At the ML-HSE06 hybrid DFT level, CsPu$_{2}$F$_{8}$ (#12) shows a predicted electronic band gap of 0.00 eV.

According to ML-r2SCAN+rVV10 with HSE06 band edges, R-3m NaHoS2(10-14) on P-3m1 SnSe2(0001) (remark: 4f levels left out) has a valence band offset E$_{v}$(NaHoS$_{2}$) − E$_{v}$(SnSe$_{2}$) of 0.48 eV.